Sr2MnPd2O8 (space group C2/m) was studied in ML-r2SCAN shifted to the HSE06 gap, where its onset of direct absorption at 10 per μm equals 3.30 eV.
LiRbMnF6 (space group P-31c) was studied in ML-r2SCAN shifted to the HSE06 gap, where its onset of direct absorption at 10 per μm equals 6.19 eV.
CdAu2F8 (space group C2/m) was studied in ML-r2SCAN+rVV10 shifted to the HSE06 gap, where its onset of direct absorption at 10 per μm equals 5.29 eV.
Tl3ZrCl7 (space group Cm) was studied in ML-r2SCAN+rVV10 shifted to the HSE06 gap, where its onset of direct absorption at 10 per μm equals 4.34 eV.
CaPtF6 (space group Fm-3m) was studied in ML-r2SCAN shifted to the HSE06 gap, where its onset of direct absorption at 10 per μm equals 6.93 eV.
Rb3NaAgRuF9 (space group P-1) was studied in ML-r2SCAN shifted to the HSE06 gap, where its onset of direct absorption at 10 per μm equals 4.52 eV.
Within ML-r2SCAN shifted to the HSE06 gap, La2NBr2F (space group Ibam) is found to have an onset of direct absorption at 10 per μm of 4.95 eV.
Within ML-r2SCAN+rVV10 shifted to the HSE06 gap, Li2ZnUSe4 (space group P2/m) is found to have an onset of direct absorption at 10 per μm of 2.77 eV.
Cs3LaBi2S6 (space group P-3m1) was studied in ML-r2SCAN+rVV10 shifted to the HSE06 gap, where its onset of direct absorption at 10 per μm equals 3.19 eV.
Within ML-r2SCAN+rVV10 shifted to the HSE06 gap, Bi4Ni3S9 (space group C2/m) is found to have an onset of direct absorption at 10 per μm of 1.98 eV.
Within ML-r2SCAN shifted to the HSE06 gap, Sc2HgIrO8 (space group C2/m) is found to have an onset of direct absorption at 10 per μm of 1.77 eV.
Within ML-r2SCAN shifted to the HSE06 gap, ZrAgAsO (space group P4/nmm) is found to have an onset of direct absorption at 10 per μm of 1.51 eV.
ZnAl2Te4 (space group I-4) was studied in ML-r2SCAN+rVV10 shifted to the HSE06 gap, where its onset of direct absorption at 10 per μm equals 3.20 eV.
Within ML-r2SCAN+U shifted to the HSE06 gap, Li2VCuIrO6 (space group P4) is found to have an onset of direct absorption at 10 per μm of 1.53 eV.
Within ML-r2SCAN shifted to the HSE06 gap + spin-orbit coupling, BiYBr6 (space group C2) is found to have an onset of direct absorption at 10 per μm of 3.43 eV.
Within ML-r2SCAN+U shifted to the HSE06 gap, Na3In2CrO6 (space group C2/m) is found to have an onset of direct absorption at 10 per μm of 5.38 eV.
Ba4CaTeO8 (space group Cmmm) was studied in ML-r2SCAN shifted to the HSE06 gap, where its onset of direct absorption at 10 per μm equals 5.74 eV.
Within ML-r2SCAN+rVV10 shifted to the HSE06 gap, Ga2H16C17SeO3 (space group P2_1/c) is found to have an onset of direct absorption at 10 per μm of 3.98 eV.
RbBaMnO4 (space group Pnma) was studied in ML-r2SCAN+U shifted to the HSE06 gap, where its onset of direct absorption at 10 per μm equals 4.00 eV.
LaTiTaO6 (space group P312) was studied in ML-r2SCAN shifted to the HSE06 gap, where its onset of direct absorption at 10 per μm equals 5.42 eV.
Within ML-r2SCAN+rVV10 shifted to the HSE06 gap, Ti2Se9 (space group P-1) is found to have an onset of direct absorption at 10 per μm of 1.96 eV.
Within ML-r2SCAN+rVV10 shifted to the HSE06 gap, CsLaSiTe4 (space group P2_1) is found to have an onset of direct absorption at 10 per μm of 2.67 eV.
Within ML-r2SCAN+rVV10 shifted to the HSE06 gap, C14H12N2O4PCu (space group P-1) is found to have an onset of direct absorption at 10 per μm of 3.66 eV.
Within ML-r2SCAN shifted to the HSE06 gap, Fr2TlGaF6 (space group Fm-3m) is found to have an onset of direct absorption at 10 per μm of 6.41 eV.